* Nd2MgMnO6 (space group P63cm), at 300 K: ML-r²SCAN+U lattice contribution to thermal conductivity in the isotopically pure limit 5.6 W/mK